Estimates, from a fitted model

For each compound: ML-estimated refractive index; ML-estimated formation enthalpy [eV/atom]; ML-estimated bulk modulus B [GPa]
Rb₂Ca₂W₃O₁₂, 1.72 -2.58 35.3
Pb₂.₃Ba₀.₇Zn₂P₂H₄CO₁₄, 1.85 -1.81 59
Sr₂K₂Se₃O₁₂, 1.60 -1.81 38.1
K₀.₁Na₀.₉BH₄, 1.48 -0.33 17.9
Mg₃Cd₃Sn₃As₈, 3.66 -0.30 53
Cd₃Ga₆GeTe₁₃, 3.15 -0.43 33.1
RbTbAs₄O₁₂, 1.69 -1.97 54
F₆Rb₂Ti, 1.46 -3.44 24.2
Al₂Cl₈Mn, 1.62 -1.74 13.1
Cs₀.₃₃Ti₀.₄V₁.₆O₅, 2.16 -2.53 57
NaTiAg₂F₆, 1.62 -2.56 45.4
(NH₄)₂SnBr₄, 1.86 -0.56 12.9
Ba(OH)₂·H₂O, 1.61 -1.64 33.0
indium oxyiodide, 2.24 -1.29 32.6
KVCoO₄, 1.88 -2.14 51
H2Se, 1.84 -0.06 7.9